Surrogate-model predictions.

Calculations on triclinic HfZrO4 (001) [baddeleyite (001)] on top of cubic ZnSe (110) with ML-r2SCAN+rVV10 with HSE06 band edges yield a valence band offset (HfZrO4 relative to ZnSe) of -2.33 eV.

Calculations on hexagonal LiO (0001) on top of monoclinic Ga2O3 (100) with ML-r2SCAN+rVV10 with HSE06 band edges yield a valence band offset (LiO relative to Ga2O3) of 2.71 eV.

With ML-r2SCAN+rVV10 with HSE06 band edges, we obtain for Pm-3m RbCaF3(100) on Imm2 SrSi6N8(100) a valence band offset (RbCaF3 relative to SrSi6N8) of -3.87 eV.

With ML-r2SCAN+rVV10 with HSE06 band edges, we obtain for cubic BeSe (110) on top of cubic K2PtCl6 (110) a valence band offset (BeSe relative to K2PtCl6) of 1.86 eV.

Calculations on P63/mmc GaS(0001) on R-3m RbHoO2(10-14) with ML-r2SCAN+rVV10 with HSE06 band edges (remark: 4f levels left out) yield a valence band offset (GaS relative to RbHoO2) of -0.86 eV.

With ML-r2SCAN+rVV10 with HSE06 band edges, we obtain for tetragonal Bi2O2Se (101) on top of cubic C (111) a valence band offset (Bi2O2Se relative to C) of 0.87 eV.

Calculations on P42/mnm SnO2(110) on Cc Cu2GeS3(010) with ML-r2SCAN+rVV10 with HSE06 band edges yield a valence band offset (SnO2 relative to Cu2GeS3) of -2.63 eV.

Calculations on rhombohedral Sb2Te3 (0001) on top of rhombohedral KPrS2 (10-14) with ML-r2SCAN+rVV10 with HSE06 band edges (remark: 4f levels left out) yield a valence band offset (Sb2Te3 relative to KPrS2) of 0.78 eV.

Calculations on tetragonal BaZrN2 (001) on top of tetragonal Cu2ZnGeSe4 (001) with ML-r2SCAN+rVV10 with HSE06 band edges yield a valence band offset (BaZrN2 relative to Cu2ZnGeSe4) of -0.01 eV.

Calculations on cubic La2Hf2O7 (110) on top of cubic ZnSe (111)A, lattice match 2 with ML-r2SCAN+rVV10 with HSE06 band edges yield a valence band offset (La2Hf2O7 relative to ZnSe) of -2.30 eV.

With ML-r2SCAN+rVV10 with HSE06 band edges, we obtain for orthorhombic TlAgTe (100) on top of cubic GaSb (100) a valence band offset (TlAgTe relative to GaSb) of -0.62 eV.

Calculations on cubic ZnS (110) on top of cubic Ar (110) with ML-r2SCAN+rVV10 with HSE06 band edges yield a valence band offset (ZnS relative to Ar) of 4.47 eV.

Calculations on Fm-3m SrTe(100) on Fm-3m SrF2(111), fit 2 with ML-r2SCAN+rVV10 with HSE06 band edges yield a valence band offset (SrTe relative to SrF2) of 5.39 eV.

With ML-r2SCAN+rVV10 with HSE06 band edges, we obtain for cubic Si (111) on top of orthorhombic RuP2 (010) a valence band offset (Si relative to RuP2) of 0.64 eV.

Calculations on rhombohedral Ge4As2Te7 (0001) on top of cuprite Cu2O (110) with ML-r2SCAN+rVV10 with HSE06 band edges yield a valence band offset (Ge4As2Te7 relative to Cu2O) of 0.59 eV.

With ML-r2SCAN+rVV10 with HSE06 band edges, we obtain for trigonal SiO2 (10-10) on top of wurtzite-derived Zn2PN3 (100) a valence band offset (SiO2 relative to Zn2PN3) of -2.23 eV.

Calculations on monoclinic AlNbO4 (20-1) on top of α-NdB3O6 (10-1) with ML-r2SCAN+rVV10 with HSE06 band edges (remark: 4f levels left out) yield a valence band offset (AlNbO4 relative to NdB3O6) of 0.71 eV.

Calculations on orthorhombic AlInN2 (110) [wurtzite (10-10)] on top of tetragonal SrMoO4 (112) with ML-r2SCAN+rVV10 with HSE06 band edges yield a valence band offset (AlInN2 relative to SrMoO4) of 2.52 eV.

With ML-r2SCAN+rVV10 with HSE06 band edges, we obtain for cubic InSb (110) on top of SiO2 (100) [P41212] a valence band offset (InSb relative to SiO2) of 3.80 eV.

Calculations on orthorhombic TiP2S6 (110) on top of X1-La2SiO5 (010) with ML-r2SCAN+rVV10 with HSE06 band edges yield a valence band offset (TiP2S6 relative to La2SiO5) of 0.68 eV.

With ML-r2SCAN+rVV10 with HSE06 band edges, we obtain for Fm-3m RbH(110) on Pm-3m TlBr(110) a valence band offset (RbH relative to TlBr) of -0.06 eV.

Calculations on cubic SrF2 (110) on top of tetragonal Y2Ge2O7 (100) with ML-r2SCAN+rVV10 with HSE06 band edges yield a valence band offset (SrF2 relative to Y2Ge2O7) of -1.27 eV.

With ML-r2SCAN+rVV10 with HSE06 band edges, we obtain for Pna21 MgGeN2(100) on Fm-3m TbN(100) (remark: 4f levels left out) a valence band offset (MgGeN2 relative to TbN) of -1.34 eV.

Calculations on R-3m Ge4As2Te7(0001) on R-3c AlF3(01-12) with ML-r2SCAN+rVV10 with HSE06 band edges yield a valence band offset (Ge4As2Te7 relative to AlF3) of 7.04 eV.

With ML-r2SCAN+rVV10 with HSE06 band edges, we obtain for Ibam SiS2(110) on I4/mmm OsAl2(110) a valence band offset (SiS2 relative to OsAl2) of -2.67 eV.

Calculations on cubic HfPdSn (100) on top of monoclinic Y2MoO6 (010) with ML-r2SCAN+rVV10 with HSE06 band edges yield a valence band offset (HfPdSn relative to Y2MoO6) of 2.77 eV.

Calculations on monoclinic LaNbO4 (22-1) on top of cubic MgSe2 (100) with ML-r2SCAN+rVV10 with HSE06 band edges yield a valence band offset (LaNbO4 relative to MgSe2) of -2.65 eV.

Calculations on orthorhombic Si2N2O (100) on top of orthorhombic K2PtS2 (001) with ML-r2SCAN+rVV10 with HSE06 band edges yield a valence band offset (Si2N2O relative to K2PtS2) of -3.80 eV.

Calculations on B1 KI (110) on top of cubic ErNiSb (110) with ML-r2SCAN+rVV10 with HSE06 band edges (remark: 4f levels left out) yield a valence band offset (KI relative to ErNiSb) of -3.79 eV.

Calculations on cubic CdSe (100) on top of orthorhombic Ca2SnO4 (101) with ML-r2SCAN+rVV10 with HSE06 band edges yield a valence band offset (CdSe relative to Ca2SnO4) of 1.66 eV.

Calculations on cubic MgAl2O4 (100) on top of rhombohedral NaYS2 (10-14) with ML-r2SCAN+rVV10 with HSE06 band edges yield a valence band offset (MgAl2O4 relative to NaYS2) of -2.24 eV.

With ML-r2SCAN+rVV10 with HSE06 band edges, we obtain for cubic NaBr (100) on top of cubic Si (110), lattice match 2 a valence band offset (NaBr relative to Si) of -2.65 eV.